Within ML-r²SCAN, the Rh3Lu–a-Al2O3 interface (remark: a learned potential made the glass; this method failed a lab check) is found to have a WF_eff of 4.23 eV.

the largely disordered Al3Lu–a-ZrO2 interface was studied in ML-r²SCAN (remark: a learned potential made the glass; this method failed a lab check), where its WF_eff equals 3.62 eV.